Machine-learning estimates, not calculations

Task: estimate the surrogate HSE06 result for Re migration by the interstitial mechanism in Y3Al5O12 (Ia-3d) (garnet, charge +3).
Answer: migration barrier 1.41 eV

Task: estimate the ML-HSE06 result for interstitial Ga (Ga_i) diffusion in trigonal SiO2 (P3221, no. 154) (α-quartz, +3 charge state).
Answer: migration barrier 0.19 eV

Q: What does ML-estimated r2SCAN give for Cr migration by the interstitial mechanism in CaF2 (Fm-3m) (fluorite-type, charge +1)?
A: The migration barrier is 1.49 eV.

Task: estimate the ML-estimated r2SCAN result for W migration by the interstitial mechanism in ZnTe (F-43m) (zinc-blende, charge 0).
Answer: migration barrier 1.03 eV

Task: estimate the estimated HSE06 result for interstitial Ti (Ti_i) diffusion in cubic ZnS (F-43m, no. 216) (zinc-blende, +2 charge state).
Answer: migration barrier 1.25 eV

Task: estimate the surrogate r2SCAN result for interstitial Pd (Pd_i) diffusion in tetragonal ZrO2 (P42/nmc, no. 137) (tetragonal, +2 charge state).
Answer: migration barrier 2.23 eV

Task: estimate the ML-estimated r2SCAN result for interstitial Ni (Ni_i) diffusion in cubic GaSb (F-43m, no. 216) (zinc-blende, +1 charge state).
Answer: migration barrier 0.26 eV

Q: What does estimated HSE06 give for interstitial He (He_i) diffusion in rhombohedral Al2O3 (R-3c, no. 167) (corundum, +2 charge state)?
A: The migration barrier is 2.44 eV.